formula & space group & theory & remark & result \\
\hline
glassy Si$_{0.48}$La$_{0.33}$Y$_{0.19}$O$_{1.515}$N$_{0.15}$ & - & an ML model of a learned potential & - & mass density 4.49 g/cm³ \\
Tl (0001) on a WC-terminated ζ-Fe2N-type W$_2$C (110) substrate & - & ML-r²SCAN+rVV10 & this method failed a lab check & interface separation energy 1.80 J/m^2 \\
Mo$_4$Ca$_2$Cs$_2$N$_4$O$_9$ & P2$_1$ & ML-r2SCAN & - & hole eff. mass 10.1 mₑ \\
4H-SiC/TaS$_{2.14}$N$_{0.24}$ interface & - & ML-r²SCAN with hybrid band edges & a learned potential made the glass; this method failed a lab check & CBO (Ta$_1$S$_{2.14}$N$_{0.24}$ relative to 4H-SiC) 0.28 eV \\